Estimates, from a fitted model

Columns: ML-estimated total thermal conductivity [W/(m K)]; ML-estimated average atomic volume [Å³]; ML-estimated bulk modulus B [GPa]
YbCuSb, 2.6, 22.0, 65
ZnSnP<sub>0.93</sub>Sb<sub>1.07</sub>, 2.8, 26.5, 61
BaAl2Bi2, 2.8, 31.9, 38
BBrO, 4.6, 21.0, 12
Sc<sub>5</sub>SiTe<sub>5</sub>, 3.8, 25.9, 53
KS2, 1.3, 27.5, 16
Na0.8Ag0.2Br, 0.74, 26.8, 22
As<sub>0.85</sub>P<sub>0.15</sub>, 5.9, 22.0, 35
ZrBi0.079P1.501Se0.39, 5.5, 18.30, 120
CdCu<sub>2</sub>S<sub>2</sub>, 1.0, 17.49, 76
Ca<sub>1.004</sub>Ba<sub>0.2946</sub>Mg<sub>0.6874</sub>Fe<sub>0.011</sub>Mn<sub>0.003</sub>C<sub>2</sub>O<sub>6</sub>, 3.3, 11.32, 90
Na<sub>3</sub>Sr<sub>3</sub>B<sub>12</sub>PS<sub>24</sub>, 1.6, 20.8, 24
C<sub>2</sub>Cd<sub>0.0029</sub>Cu<sub>0.0001</sub>Fe<sub>0.011</sub>Mg<sub>0.982</sub>O<sub>6</sub>Zn<sub>1.004</sub>, 4.6, 9.38, 120
Ge<sub>2</sub>H<sub>6</sub>O, 3.9, 12.83, 9
GaHg<sub>2</sub>SbCl<sub>4</sub>, 0.53, 29.0, 18
ScAgS<sub>2</sub>, 1.4, 19.86, 69